# ML estimates (not first-principles results)

1. Ba1 Mg1 Pd1 Sr1 in R3m, no. 160: ML-r²SCAN+rVV10 colour CIELAB (L*) 82.8